# Predictions of a model fitted to DFT for possibly hypothetical materials (not calculations)

ML-r2SCAN+rVV10 predicts that monoclinic TiPtRu (space group C2/m) has a predicted band gap of 0.00 eV.